The following values are all machine-learning estimates of the named functional's results, rather than calculations or measurements. Some random noise has been added.

Question: For 1L WS₂ with one tellurium atom in place of a host S atom sitting right next to one cadmium atom in place of a host W atom, what is the pair stabilization energy (energy saved by combining two neutral defects into a neutral complex) in ML-estimated HSE06? Answer: 0.8 eV.
The Eb (energy cost of separating the pair) for neutral defects for the Cu_i-F_i complex in monoclinic ZrO2 (P21/c, monoclinic), according to ML-estimated HSE06, is 3.4 eV.
The value we adopt for the ML-estimated HSE06 complex binding energy (> 0 is attractive) for neutral defects of the Si-Hf pair (Si$_{O}$–Hf$_{Al}$) in corundum (alumina) is about 3.7 eV.
For a nearest-neighbor Co_Al–Sc_i pair in rhombohedral LaAlO3, the ML-estimated HSE06 pairing energy for neutral defects (energy cost of separating the pair) is 5.97 eV.
In ML-estimated HSE06, the pair binding energy (neutral pair from neutral constituents, energy cost of separating the pair) associated with O-site Br paired with O-site Sb in rutile titania is 0.9 eV.
In the ML-estimated HSE06 description of B on the Hf site next to an Au interstitial (B_Hf–Au_i) in HfSiO4 (I4_1/amd), the binding energy (positive means attraction) for neutral defects is about 4.15 eV.
Turning to the Nb(i)–Sc(Ce) complex in ceria (CeO2), the ML-estimated HSE06 binding energy (positive if they attract) (between neutral defects) amounts to 1.5 eV.
In the case of a Ni atom occupying a Hf lattice site complexed with the H interstitial (Ni_Hf–Hᵢ) in monoclinic HfO₂ (P2₁/c, no. 14), the binding energy Eb (positive = bound) for neutral pair from neutral constituents from ML-estimated HSE06 is 5.4 eV.
Note that the ML-estimated HSE06 binding energy (neutral pair from neutral constituents, energy cost of separating the pair) for Mg on Si's site next to P on O's site in α-quartz SiO2 (P3221) is 5.09 eV.
We report the ML-estimated HSE06 binding energy (positive if they attract) (between neutral defects) for the Na_Ge–Ag_Ge center in quartz-type GeO2 as about 2.25 eV.
Our ML-estimated HSE06 estimate of the neutral binding energy (referenced to the two isolated neutral defects, positive if pairing is favoured) for one indium atom in place of a host Mo atom and an added ruthenium atom on top of the layer side by side in 1L MoS₂ is about 3.08 eV.
Applied to an interstitial zinc atom next to an interstitial palladium atom (Zn_i–Pd_i) in cassiterite (tin(IV) oxide), ML-estimated HSE06 gives the association energy for neutral pair from neutral constituents (> 0 is attractive) as about 0.8 eV.
Method: ML-estimated HSE06; property: binding energy (positive if they attract) (between neutral defects); structure: the O(i)–Te(O) center in wurtzite BeO (P6_3mc); value: 0.7 eV.
